Estimated by a model fitted to DFT

{"compound": "BN", "space_group": "F-43m", "system": "Ge on B's site next to a vacancy of B", "method": "estimated HSE06", "binding energy (positive if they attract) (Ge_B(+1) + v_B(-3) → Ge_B–v_B(-2)) [eV]": 2.79}
{"compound": "4H-SiC", "space_group": "P63mc", "system": "Pd on C's site next to S on C's site", "method": "ML-predicted HSE06", "binding energy (positive if they attract) (Fermi level at the conduction band's bottom) [eV]": 0.93}
{"compound": "β-Ga2O3", "space_group": "C2/m, monoclinic", "system": "pair made of N replacing O and interstitial O (N_O–O_i)", "method": "ML-estimated HSE06", "binding energy (positive if they attract) (between neutral defects) [eV]": 0.65}
{"compound": "Si", "system": "pair made of a substitutional Se atom and Fe in an interstitial position (Se_Si–Fe_i)", "method": "surrogate HSE06", "binding energy (positive if they attract) (between neutral defects) [eV]": 0.57}
{"compound": "argutite (GeO2)", "system": "pair made of Be replacing Ge and a Ge vacancy (Be_Ge–V_Ge)", "method": "surrogate HSE06", "binding energy (positive if they attract) (Be_Ge(-1) + v_Ge(0) → Be_Ge–v_Ge(-1)) [eV]": 1.21}
{"compound": "Al2O3", "space_group": "R-3c, rhombohedral", "system": "diffusion of O-site Te via O vacancies, corundum, charge state 0", "method": "estimated r2SCAN", "migration barrier [eV]": 4.7}
{"compound": "sinoite (Si2N2O)", "system": "pair made of Fe in an interstitial position and H in an interstitial position (Fe_i–H_i)", "method": "surrogate HSE06", "binding energy (positive if they attract) (Fe_i(0) + H_i(+1) → Fe_i–H_i(+1)) [eV]": 0.9}
{"compound": "Ge", "system": "interstitial K (K_i) diffusion, charge state +1", "method": "estimated r2SCAN", "migration barrier [eV]": 1.32}
{"compound": "HfSiO4", "space_group": "I41/amd, tetragonal", "system": "diffusion of O-site C via O vacancies, zircon-type, charge state +2", "method": "ML-predicted HSE06", "migration barrier [eV]": 2.25}
{"compound": "GaN", "system": "pair made of Ta replacing Ga and interstitial N (Ta_Ga–N_i)", "method": "surrogate HSE06", "binding energy (positive if they attract) (Ta_Ga(+1) + N_i(0) → Ta_Ga–N_i(+1)) [eV]": 2.13}
{"compound": "AlN", "system": "pair made of interstitial N and Na in an interstitial position (N_i–Na_i)", "method": "ML-HSE06", "remark": "shallow levels aren't counted", "transition level above valence band (+1/0) [eV]": 1.95}
{"compound": "SrTiO3", "space_group": "I4/mcm, tetragonal", "system": "interstitial Cd (Cd_i) diffusion, tetragonal, charge state +3", "method": "estimated HSE06", "migration barrier [eV]": 1.59}
{"compound": "α-quartz SiO2", "space_group": "P3221, trigonal", "system": "pair made of K replacing Si and Mg replacing Si (K_Si–Mg_Si)", "method": "estimated HSE06", "remark": "shallow levels aren't counted", "transition level above valence band (-3/-5) [eV]": 5.32}
{"compound": "ordered Hf0.5Zr0.5O2", "space_group": "Pc, monoclinic", "system": "pair made of S replacing O and Sr replacing Hf (S_O–Sr_Hf), ordered mixed crystal", "method": "ML-predicted HSE06", "binding energy (positive if they attract) (S_O(0) + Sr_Hf(-2) → S_O–Sr_Hf(-2)) [eV]": 0.29}
{"compound": "monoclinic HfO2", "system": "pair made of Ag replacing Hf and Sc replacing Hf (Ag_Hf–Sc_Hf)", "method": "ML-predicted HSE06", "binding energy (positive if they attract) (Fermi level at mid-gap) [eV]": -0.49}
{"compound": "zinc-blende SiGe", "space_group": "F-43m", "system": "Sb on Si's site next to interstitial Co, an ordered alloy", "method": "surrogate HSE06", "binding energy (positive if they attract) (Sb_Si(+1) + Co_i(+1) → Sb_Si–Co_i(+2)) [eV]": -0.35}
{"compound": "hexagonal La2O3", "space_group": "P-3m1", "system": "N on O's site next to Ta on La's site", "method": "ML-predicted HSE06", "remark": "shallow levels aren't counted", "transition level above valence band (+4/+3) [eV]": 1.88}
{"compound": "rutile TiO2", "system": "pair made of La replacing Ti and interstitial Ti (La_Ti–Ti_i)", "method": "ML-predicted HSE06", "binding energy (positive if they attract) (La_Ti(-1) + Ti_i(+1) → La_Ti–Ti_i(0)) [eV]": 0.29}
{"compound": "ZnTe", "system": "pair made of C replacing Te and Si replacing Zn (C_Te–Si_Zn)", "method": "ML-predicted HSE06", "remark": "shallow levels aren't counted", "transition level above valence band (0/-2) [eV]": 1.85}
{"compound": "bixbyite In2O3", "space_group": "Ia-3, cubic", "system": "pair made of Cu replacing In and an O vacancy (Cu_In–V_O)", "method": "estimated HSE06", "remark": "shallow levels aren't counted", "transition level above valence band (+2/+1) [eV]": 0.5}
{"compound": "InP", "system": "pair made of C replacing P and Y replacing In (C_P–Y_In)", "method": "ML-HSE06", "binding energy (positive if they attract) (C_P(-1) + Y_In(0) + h⁺ → C_P–Y_In(0)) [eV]": 0.15}
{"compound": "beta-Si3N4", "system": "pair made of a N-on-Si antisite and Se replacing N (N_Si–Se_N)", "method": "ML-predicted HSE06", "binding energy (positive if they attract) (between neutral defects) [eV]": 5.17}
{"compound": "ZnS", "space_group": "F-43m, cubic", "system": "interstitial Pt (Pt_i) diffusion, zinc-blende, charge state +2", "method": "estimated r2SCAN", "migration barrier [eV]": 1.03}
{"compound": "InGaZnO4", "space_group": "P2/m, monoclinic", "system": "pair made of Sn replacing In and Li in an interstitial position (Sn_In–Li_i), ordered mixed crystal", "method": "surrogate HSE06", "binding energy (positive if they attract) (Sn_In(+1) + Li_i(+1) → Sn_In–Li_i(+2)) [eV]": -0.39}